crystal  space group  case  functional  energy to exchange two nearby atoms [eV]
rubidium hydrogen selenate  P1  Rb_H + H_Rb antisite pair, charge: 0  ML-DFT (r2SCAN)  2.23